Crystal & Symmetry & Theory & Formation energy [eV per atom] \\
\hline
monoclinic Ca$_{7}$Lu$_{9}$Os$_{4}$O$_{31}$ & Cm & ML-r²SCAN & -2.9 \\